Estimates from a network trained on simulations for materials that may not exist (not calculations).

- ErPt3/zinc oxide (0001) contact: ML-DFT-r2SCAN interface energy -0.39 J/m²
- Hf2GdNi2Rh2As4 (space group R-3m): ML-DFT-r2SCAN bulk modulus 151 GPa
- Er (space group P6/mmm), dilute Cu solute: ML-DFT-r2SCAN heat of solution from its element 0.36 eV
- Bi6Fe4O15 (space group P1): ML-DFT-HSE06 electronic permittivity 5.59
- crystalline Ru3MoN4 on amorphous HfO2: ML-DFT-r2SCAN (remark: a learned potential made the glass; this method failed a lab check) effective work function 4.33 eV
- MgNiIr2F12 (space group Cc): ML-DFT-r2SCAN shear modulus 26.6 GPa
- CaGa2As2(20-25) on a tungsten disulfide (0001) substrate: ML-r2SCAN+rVV10 with HSE06 band edges valence offset (film less substrate) 1.64 eV
- luzonite-type InGa3N4, C-for-N substitution: ML-DFT-HSE06 (remark: further charges may be stable) transition level above valence band (0/-1) 0.87 eV
- monolayer antimonene on Au(110): ML-r2SCAN+rVV10 with HSE06 band edges (remark: this method failed a lab check) electron barrier 0.73 eV
- boron monosulfide(10-12) surface (space group P-62c): ML-r2SCAN+rVV10 ionization potential 5.77 eV
- P42/mnm GeO2(110) on Pm-3m BaSnO3(100): ML-r2SCAN+rVV10 with HSE06 band edges valence offset (film less substrate) -0.50 eV
- NaLi2AsS4 (space group I-42m), As vacancy defect: ML-DFT-HSE06 (remark: further charges may be stable) transition level above valence band (0/-1) 2.20 eV
- monolayer WSSe (S side down) on a PdBi2 electrode: ML-r2SCAN+rVV10 unrelaxed work of separation 0.35 J/m²
- amorphous Te72Bi19Ti9 oxide: ML-DFT-r2SCAN (remark: a learned potential made the glass) static dielectric constant 24.2
- zirconium disulfide (0001) on a tin dioxide (110) substrate, fit 2: ML-r2SCAN+rVV10 with HSE06 band edges valence offset (film less substrate) 2.06 eV
- CaPtO3 (space group R-3): ML-DFT-r2SCAN electron effective mass 3.7 m_e